Values estimated by a neural network for real and hypothetical materials (not calculations)

[ML-DFT-r2SCAN] W5Fe6 (P6_3/mcm), neutral V_Fe defect, Fe-rich conditions: defect formation enthalpy ΔHf = 2.0 eV
[ML-DFT-r2SCAN] V3WFe8Ga4 (Pm-3m): G = 94 GPa
[ML-r2SCAN+rVV10] YCd2Pt (C2/c): estimated E_gap = 0.0 eV
[ML-DFT-PBEsol] KHf3Zr12N10 (Amm2): estimated E_gap = 0.0 eV
[ML-r2SCAN+rVV10] amorphous Ge45Sb18In7Te30 (remark: a learned potential made the glass): formation energy = 0.1 eV atom⁻¹
[ML-r2SCAN+rVV10 with HSE06 band edges] tetragonal Ba2ZnN2(001)/cubic BeS(110) heterojunction: valence band step from BeS to Ba2ZnN2 = 3.2 eV
[ML-DFT-r2SCAN] Be3HFe2O8 (P-1): G = 78 GPa
[ML-DFT-r2SCAN] amorphous Mo62Ta27Au11 (remark: a learned potential made the glass): ρ = 12.8 g cm⁻³
[ML-HSE06 + spin-orbit coupling] InGaAs (In content 37.5%)/In0.1875Al0.1875Ga0.625As0.4375P0.5625 heterojunction (substrate: InP(001)) (remark: this method failed a lab check): valence band step from In0.1875Al0.1875Ga0.625As0.4375P0.5625 to In0.375Ga0.625As = 0.1 eV
[ML-r2SCAN+rVV10] YInTeS (R3m): G = 17 GPa
[ML-r2SCAN+rVV10 with HSE06 band edges] Ru(0001)/BeO(10−10): electron Schottky barrier = 5.5 eV
[ML-r2SCAN+rVV10 with HSE06 band edges] orthorhombic Cu3AsS4(110)/orthorhombic Ca2Al2O5(110) heterojunction: valence band step from Ca2Al2O5 to Cu3AsS4 = 1.0 eV
[ML-HSE06 + spin-orbit coupling] In0.125Ga0.875As0.625P0.375/Al0.1875Ga0.8125As0.75P0.25 heterojunction (substrate: AlAs0.75P0.25(001)) (remark: this method failed a lab check): valence band step from Al0.1875Ga0.8125As0.75P0.25 to In0.125Ga0.875As0.625P0.375 = 0.1 eV
[ML-DFT-r2SCAN] amorphous Ni44Co15P21B20 (remark: a learned potential made the glass): formation energy = -0.2 eV atom⁻¹
[ML-HSE06 + spin-orbit coupling] HgMgTe (Hg content 62.5%)/HgMgTe (Hg content 12.5%) heterojunction (substrate: CdTe(110)) (remark: this method failed a lab check): valence band step from Hg0.125Mg0.875Te to Hg0.625Mg0.375Te = 0.6 eV
[ML-r2SCAN+rVV10] amorphous La49Ga36Hf15 oxide (remark: a learned potential made the glass): ρ = 6.4 g cm⁻³
[ML-DFT-r2SCAN] LuP3O9 (P2_1/m) (remark: without LO-TO splitting): highest phonon wavenumber at q = 0 (without LO–TO splitting) = 1344 cm-1
[ML-DFT-r2SCAN] a-HfO2–crystalline ReW interface (remark: a learned potential made the glass): work of separation with slabs frozen at the interface geometry = 2.8 J m-2
[ML-r2SCAN+rVV10] amorphous Si62Zr22La16 oxynitride with 35% N (remark: a learned potential made the glass): ρ = 4.1 g cm⁻³
[ML-DFT-r2SCAN] Ni3Si/CdS(000-1) contact: interface energy = 1.2 J m-2
[ML-DFT-r2SCAN] NiPt2Zn3 (P4/mmm), (001) surface: WF = 4.1 eV
[ML-DFT-r2SCAN] Lu2SnO4 (Pmmn): ε∞ = 4.8
[ML-r2SCAN, from the Fermi surface] Ca2LaNi (Cmcm): mean intraband plasma frequency = 2.3 eV
[ML-DFT-r2SCAN] NbAuBi (I4/mmm): electron-phonon resistivity at 300 K = 31 μΩ cm
[ML-DFT-r2SCAN] amorphous SiO2/HfO2 with a mixed-oxide dipole layer (75% Mo, 25% Li) (remark: a learned potential made the glass; this method failed a lab check; the HfO2 is largely crystalline): threshold voltage shift ΔVth = -0.57 V
[ML-DFT-PBEsol] PrIr3Ga2 (P-6m2) (remark: 4f levels left out): estimated E_gap = 0.0 eV
[ML-DFT-r2SCAN] RbZnMg3F9 (P-6c2): static dielectric constant κ = 5.8
[an ML model of a learned potential] amorphous Si57Ga16S16Te11: ρ = 3.7 g cm⁻³
[ML-DFT-r2SCAN] Y7Pd13 (P4/mmm): bulk modulus B = 114 GPa
[ML-DFT-r2SCAN] amorphous Si60Ta40 oxynitride with 35% N (remark: a learned potential made the glass): estimated energy gap including band tails = 2.4 eV
[ML-r2SCAN with HSE06 band edges] HfRh3/AlN(0001) contact (remark: this method failed a lab check): electron Schottky barrier = 3.1 eV
[ML-r2SCAN+rVV10] Cs2RbInCl6 (Fm-3m): effective mass (holes) = 3.2 mₑ